# Machine-learning estimates for materials that may not exist

Within ML-HSE06 hybrid DFT, monoclinic Ru2SiO7 in P21, #4 is found to have an electronic permittivity of 9.4. Zn2BPN4 in I-4 was studied in ML-HSE06 hybrid DFT, where its electronic permittivity equals 4.85.